Estimated by a model fitted to DFT

{"formula": "aluminum(110) [Fm-3m]/KHoS2(10-14) [R-3m] interface", "xc": "estimated r²SCAN+rVV10", "remark": "this method failed a lab check: work of separation", "work of separation [J/m²]": 0.89}